Estimated by a model fitted to DFT

When a defect pair of substitutional Ti on the Al site and C in an interstitial position in AlN (aluminum nitride) is calculated with ML-HSE06 hybrid DFT, the pair binding energy (Fermi energy at mid-gap, positive means attraction) is 0.9 eV.
We ran ML-predicted HSE06 hybrid DFT on a defect pair of substitutional Sn on the Ga site and substitutional Y on the Ga site in GaN (gallium nitride) and found that its pair binding energy (neutral defects, positive means attraction) is -0.03 eV.
When a defect pair of substitutional B on the C site and substitutional Cl on the Si site in zinc-blende SiC is calculated with surrogate HSE06 hybrid DFT, the pair binding energy (Fermi energy at mid-gap, positive means attraction) is 2.73 eV.
We ran ML-HSE06 hybrid DFT on a defect pair of substitutional Cl on the O site and an O monovacancy in hexagonal La2O3 [No. 164] and found that its pair binding energy ((Cl_O-V_O)• from Cl_O• + V_O×, positive means attraction) is 0.07 eV.
We ran ML-HSE06 hybrid DFT on a defect pair of substitutional F on the N site and Be in an interstitial position in zinc-blende BN and found that its pair binding energy (Fermi energy at the conduction band edge, positive means attraction) is 3.2 eV.
When a defect pair of substitutional Al on the Zr site and substitutional Re on the Zr site in monoclinic ZrO2 is calculated with surrogate HSE06 hybrid DFT, the pair binding energy ((Al_Zr-Re_Zr)•• from Al_Zr′ + Re_Zr•••, positive means attraction) is 0.93 eV.
We ran surrogate HSE06 hybrid DFT on a defect pair of substitutional Al on the Si site and substitutional O on the N site in β-Si3N4 and found that its pair binding energy ((Al_Si-O_N)′′ from Al_Si′ + O_N′, positive means attraction) is -0.38 eV.
We ran ML-HSE06 hybrid DFT on a defect pair of substitutional F on the O site and substitutional Na on the Hf site in HfZrO4 (hafnium zirconium oxide) [No. 7] (ordered alloy structure) and found that its pair binding energy (neutral defects, positive means attraction) is 5.12 eV.